Estimates for ideal, clean interfaces

| Compound | Theory | Work of separation [J/m²] |
|---|---|---|
| film of ScN (100) (Fm-3m) on Ba₃SiO₅ (001) (I4/mcm) | estimated r2SCAN+rVV10 | 0.82 |